Learned estimates of DFT results for known or invented materials:

[ML-DD-r2SCANH] ScAl2N3 (space group Cmc21): estimated E_gap = 4.97 eV